Machine-learning estimates, not calculations

Nb₅Te₄ (110)/NbTe₂ (101̄) junction; surrogate r²SCAN+rVV10; work of separation: 0.48 J/m²
Li₂Te (111)/KNdTe₂ (101̄1) junction; surrogate r²SCAN+rVV10; work of separation: 0.33 J/m²
Sc₅Si₃ (101̄0)/tetragonal YSi₂ (001) junction; surrogate r²SCAN+rVV10; work of separation: 2.67 J/m²
MgF₂ (110)/Co (0001) interface; surrogate r²SCAN+rVV10 (remark: this method failed a lab check: a work of adhesion's change between two substrates); work of separation: 0.64 J/m²